Predictions of a model fitted to DFT for real and hypothetical materials (not calculations).

We ran ML-r²SCAN on the (011) facet of Cs4U2V2O13 (Pmmn) and found that its γ_surf is 0.4 J m⁻².